{"compound": "F12FePb2UZn", "space_group": "Cmmm", "system": "at 300 K", "method": "ML-r²SCAN+U", "median speed (heat carriers) [km/s]": 1.71}